amorphous Ba42In34Mg24 oxide; ML-r2SCAN+rVV10 (remark: a learned potential made the glass); density 5.5 g/cm³
amorphous La₀.₉₂Hf₀.₀₈OxNy (N/(N+O) = 0.16); ML-r2SCAN+rVV10 (remark: a learned potential made the glass); density 6.4 g/cm³
amorphous Ti₀.₆₆Hf₀.₃₄O₂; ML-r2SCAN+rVV10 (remark: a learned potential made the glass); density 5.9 g/cm³
amorphous Sc₀.₆₄Sn₀.₃₆OxNy (N/(N+O) = 0.3); ML-r2SCAN+rVV10 (remark: a learned potential made the glass); density 5.0 g/cm³